Values estimated by a neural network for real and hypothetical materials (not first-principles results)

| Formula | Method | Remark | Elastic modulus [GPa] |
|---|---|---|---|
| amorphous Zn$_{0.47}$In$_{0.26}$Ga$_{0.21}$Al$_{0.06}$O$_{1.265}$ | ML-r2SCAN+rVV10 | a learned potential made the glass | 100 |
| amorphous Ge$_{0.37}$Te$_{0.2}$Se$_{0.43}$ | ML-r2SCAN+rVV10 | a learned potential made the glass | 20.5 |
| amorphous Ga$_{0.55}$In$_{0.32}$Sn$_{0.13}$O$_{1.56}$ | ML-r2SCAN+rVV10 | a learned potential made the glass | 117 |
| amorphous Fe$_{0.68}$Ti$_{0.2}$B$_{0.12}$ | ML-r2SCAN | a learned potential made the glass; the modulus is about 15% above a fully relaxed glass's | 142 |